Surrogate-model predictions

When Hf migration by the interstitial mechanism in SiC (space group P63mc) (4H, charge +2) is calculated with ML-estimated r2SCAN, the energy barrier for diffusion (excluding formation) is 2.31 eV.